Estimates for ideal, clean interfaces

With estimated r2SCAN+rVV10, we obtain for a cubic LaNi2 (100)/hexagonal VP (10-10) junction a work of separation per unit area of 3 J m⁻². With estimated r2SCAN+rVV10, we obtain for a Ru (0001)/VN (110) stack (remark: this method has passed no lab check, and failed one on pairs that react) an interface separation energy of 4.28 J m⁻².